Estimated by a model fitted to DFT

We ran surrogate r2SCAN+rVV10 on magnesium(0001) grown on tungsten diselenide (0001) (remark: this method failed a lab check: work of separation) and found that its work of separation is 0.3 J/m².
When V2GaC(10-10) grown on silver cobalt oxide (10-10) is calculated with surrogate r2SCAN+rVV10 (remark: this method failed a lab check: work of separation), the work of separation is 2.5 J/m².
When YGa2(0001) grown on ditantalum silicide (112) is calculated with surrogate r2SCAN+rVV10, the work of separation is 3 J/m².
When magnesium(0001) grown on Zr3Si(100) is calculated with surrogate r2SCAN+rVV10, the work of separation is 2 J/m².
We ran surrogate r2SCAN+rVV10 on Nb2AlC(0001) grown on SrAg5(0001) and found that its work of separation is 3 J/m².
When nickel nitride (11-21) grown on rhenium(0001) is calculated with surrogate r2SCAN+rVV10, the work of separation is 4.8 J/m².
We ran surrogate r2SCAN+rVV10 on titanium aluminum carbide 312 (0001) grown on cadmium telluride (110) (remark: this method failed a lab check: work of separation) and found that its work of separation is 2.2 J/m².
When yttrium borate (100) grown on SrAu2O4(112) is calculated with surrogate r2SCAN+rVV10, the work of separation is 1.7 J/m².
When Ce(001) on HfO2(−111) (baddeleyite structure) is calculated with surrogate r2SCAN+rVV10 (remark: this method failed a lab check: a work of adhesion's change between two substrates), the work of separation is 1.8 J/m².
When yttrium platinum antimonide (100) grown on LiC(101) is calculated with surrogate r2SCAN+rVV10, the work of separation is 0.9 J/m².
When P6/mmm TiB2(0001) on I41/a CaWO4(001) is calculated with surrogate r2SCAN+rVV10 (remark: this method failed a lab check: work of separation), the work of separation is 2.6 J/m².
When YbIn(111) grown on LaNi2(111) is calculated with surrogate r2SCAN+rVV10, the work of separation is 2.7 J/m².
When monoclinic hafnium oxide (10-1) grown on Ca3VN3(100) is calculated with surrogate r2SCAN+rVV10, the work of separation is 1.5 J/m².
When tribarium silicate (110) grown on thallium fluoride (100) is calculated with surrogate r2SCAN+rVV10, the work of separation is 0.6 J/m².
We ran surrogate r2SCAN+rVV10 on neodymium monotelluride (100) grown on Sr3P4(100) (remark: this method failed a lab check: work of separation) and found that its work of separation is 0.8 J/m².
When R-3 BaSnF6(10-10) on C2221 Y3TaO7(010) is calculated with surrogate r2SCAN+rVV10, the work of separation is 1.2 J/m².